Approximate values from a learned model for possibly hypothetical materials (not first-principles results):

CuZn/O-terminated diamond(001) by ML-r2SCAN meta-GGA → interface energy -1.97 J/m²
ErGa<sub>2</sub>/BAs(110) by ML-r2SCAN meta-GGA → interface energy 0.58 J/m²
Ti<sub>5</sub>Sn<sub>3</sub>/AlP(110) by ML-r2SCAN meta-GGA → interface energy 0.22 J/m²
Y<sub>2</sub>Au/AlN(0001) by ML-r2SCAN meta-GGA → interface energy 1.19 J/m²
AuGa<sub>2</sub>/Si(001), with interfacial C by ML-r2SCAN meta-GGA → interface energy 1.00 J/m²
HfPd<sub>3</sub>/BAs(110) by ML-r2SCAN meta-GGA → interface energy 1.67 J/m²
Ni<sub>2</sub>P/Si(111), with interfacial Er by ML-r2SCAN meta-GGA → interface energy -0.16 J/m²
NiGa/BP(110) by ML-r2SCAN meta-GGA → interface energy 1.64 J/m²
Ni<sub>5</sub>Ga<sub>3</sub>/β-Ga<sub>2</sub>O<sub>3</sub>(001) by ML-r2SCAN meta-GGA → interface energy 1.55 J/m²
In/ZnSe(001) by ML-r2SCAN meta-GGA → interface energy -0.02 J/m²
Yb3Ge5 on Ga2AsSb(001) by ML-r2SCAN meta-GGA → interface energy 0.24 J/m²
MgRh/CdTe(110) by ML-r2SCAN meta-GGA → interface energy 0.18 J/m²